## Cu2Zn6Al (space group C2/m)
ML-r²SCAN results
modulus of rigidity (G): 39.6 GPa

## TaCuGa (space group Pm-3m)
ML-r²SCAN results
modulus of rigidity (G): 81 GPa